monolayer phosphorene/TiN(110) interface | ML-r²SCAN+rVV10 | work per unit area to rigidly separate the interface 2.02 J m⁻²
Sr2Ta15O32 [R-3, #148], (0001) surface | ML-r2SCAN | r²SCAN ΔE_ads(H) -1.36 eV
Lu/Si(110), with La segregation | ML-r2SCAN | γ_int -1.72 J m⁻²
PdSiS [Pca21, #29] | ML-HSE06 | predicted electronic band gap 0.86 eV